Estimates, from a fitted model

# ML-estimated temperature of fusion [K]; ML-estimated Debye temperature [K]; ML-estimated average atomic volume [Å³/atom]
Y₄Mg₆Cr₅O₂₇: 1489 462 12.90
TaSb (P6₃/mmc, No. 194): 1995 283 20.5
RbScMo₂O₈: 1421 273 17.82
Ca₀.₁₉Er₀.₀₀₅F₂.₈₁: 191 188 15.69
CaPb₂F₆: 1143 266 15.54
Sr0.1Ge0.9O: 1042 325 16.32
BaCe₂S₄: 2062 267 25.7
Yb2Mo: 1166 161 26.4
PrH3: 1357 392 10.88
TiPd2Ge: 1631 232 14.91
Sm₂ZrTc₂: 1394 204 22.3
Ca3Ga2Sb4 (Pnnm): 1234 239 28.5
rhodium monoboride: 2014 517 9.87
SbPd₂: 1223 192 16.92
Er₂In₃As₅: 1403 233 25.4
Ba₂CoO₃F: 1560 306 16.45